{"formula": "melt-quenched amorphous Al0.45Si0.45Y0.1O1.725", "xc": "ML-r²SCAN", "remark": "a learned potential made the glass", "E_form [eV/atom]": -3.09}
{"formula": "Zn3SnSe3", "sg": "R-3, #148", "xc": "ML-r²SCAN+rVV10", "estimated E_gap [eV]": 0.82}
{"formula": "Ag4Co4WO4(SeO4)7", "sg": "Cm", "xc": "ML-r²SCAN", "ΔE_f [eV/atom]": -0.85}
{"formula": "In3V deposited on Al2O3", "xc": "ML-r²SCAN", "remark": "a learned potential made the glass", "work of adhesion W_ad for rigid separation [J/m²]": 0.52}